Estimated by a model fitted to DFT

C2/m Nb2Se(001) on P4132 Ta3Al2C(100) / surrogate r2SCAN+rVV10 / work of separation 2.32 J/m²
B2 HoRh(100)/rhombohedral aluminum fluoride (01-12) / surrogate r2SCAN+rVV10 (remark: this method failed a lab check: work of separation) / work of separation 1.28 J/m²
zircon-type yttrium orthovanadate (100)/hexagonal scandium oxysulfide (0001) / surrogate r2SCAN+rVV10 / work of separation 0.93 J/m²
trigonal silver subfluoride (01-11)/orthorhombic palladium tetrafluoride (110) / surrogate r2SCAN+rVV10 (remark: this method failed a lab check: work of separation) / work of separation 1.39 J/m²
P6/mmm YCu5(11-21) on Pm-3m PaIr3(100) / surrogate r2SCAN+rVV10 / work of separation 4.31 J/m²
P42/mnm RuO2(110) on P63/mmc Ru(0001) / surrogate r2SCAN+rVV10 / work of separation 2.66 J/m²
rhombohedral LiPb(01-12)/trigonal Ti6O(0001) / surrogate r2SCAN+rVV10 / work of separation 2.26 J/m²
Cc Cu2SnS3(010) on Pnma LaCrO3(001) / surrogate r2SCAN+rVV10 / work of separation 1.44 J/m²
orthorhombic Y3Ge4(001)/cubic copper niobium sulfide (110) / surrogate r2SCAN+rVV10 (remark: this method failed a lab check: work of separation) / work of separation 1.55 J/m²
Bi(0001) on S-ended Ti2SC(0001) (211 MAX structure) / surrogate r2SCAN+rVV10 (remark: this method has passed no lab check, and failed one on pairs that react) / work of separation 0.65 J/m²
fcc platinum(111)/orthorhombic iridium monosilicide (011) / surrogate r2SCAN+rVV10 / work of separation 3.53 J/m²
hexagonal beryllium(0001)/CrB-type tantalum monoboride (010) / surrogate r2SCAN+rVV10 / work of separation 4.43 J/m²
cubic HfW2(100)/tetragonal molybdenum disilicide (110) / surrogate r2SCAN+rVV10 / work of separation 4.47 J/m²
cubic AuZn(111)/cubic zinc aluminate (111) / surrogate r2SCAN+rVV10 (remark: this method failed a lab check: work of separation) / work of separation 2.67 J/m²
fcc silver(110)/monoclinic titanium trisulfide (001) / surrogate r2SCAN+rVV10 (remark: this method failed a lab check: work of separation) / work of separation 0.87 J/m²
TiN(001) on ZnO(11−20) (wurtzite structure) / surrogate r2SCAN+rVV10 (remark: this method failed a lab check: a work of adhesion's change between two substrates) / work of separation 1.12 J/m²
β-W(100)/tetragonal bismuth oxychloride (001) / surrogate r2SCAN+rVV10 (remark: this method failed a lab check: work of separation) / work of separation 0.78 J/m²
trigonal dititanium oxide (0001)/cubic yttrium antimonide (100) / surrogate r2SCAN+rVV10 / work of separation 2.31 J/m²
hexagonal zinc(0001)/hexagonal palladium monotelluride (10-10) / surrogate r2SCAN+rVV10 / work of separation 0.89 J/m²
D03 triiron aluminide (110)/tetragonal pentamolybdenum trisilicide (110) / surrogate r2SCAN+rVV10 / work of separation 4.62 J/m²
cubic trivanadium silicide (100)/rhombohedral iridium trifluoride (10-14) / surrogate r2SCAN+rVV10 (remark: this method failed a lab check: work of separation) / work of separation 4.7 J/m²
orthorhombic yttrium orthoaluminate (110)/cubic zinc sulfide (110) / surrogate r2SCAN+rVV10 / work of separation 0.84 J/m²
tetragonal tungsten disilicide (110)/trigonal tin diselenide (0001) / surrogate r2SCAN+rVV10 (remark: this method failed a lab check: work of separation) / work of separation 1.16 J/m²
I41/amd Sn(101) on I-42d CdGeAs2(101) / surrogate r2SCAN+rVV10 (remark: this method failed a lab check: work of separation) / work of separation 0.74 J/m²
orthorhombic Ta3S2(010)/orthorhombic perovskite sodium magnesium fluoride (001) / surrogate r2SCAN+rVV10 (remark: this method failed a lab check: work of separation) / work of separation 0.35 J/m²
rhombohedral trinickel diselenide (01-12)/hexagonal Ti3Se4(10-10) / surrogate r2SCAN+rVV10 / work of separation 1.33 J/m²
tetragonal Ba2ZnN2(001)/cubic sodium bromide (100) / surrogate r2SCAN+rVV10 / work of separation 0.54 J/m²
P63/mcm Ta5N6(0001) on Fm-3m LaMg3(111) / surrogate r2SCAN+rVV10 / work of separation 3.49 J/m²
rhombohedral RbHoS2(0001)/cubic zinc selenide (111)A / surrogate r2SCAN+rVV10 / work of separation 0.28 J/m²
tetragonal pentatungsten trisilicide (101)/cubic ScPt3(111) / surrogate r2SCAN+rVV10 / work of separation 4.23 J/m²
monoclinic indium tantalate (010)/fluorite calcium fluoride (111) / surrogate r2SCAN+rVV10 / work of separation 0.59 J/m²
orthorhombic Pd7Se4(010)/orthorhombic Rb2Se3(110) / surrogate r2SCAN+rVV10 (remark: this method failed a lab check: work of separation) / work of separation 0.78 J/m²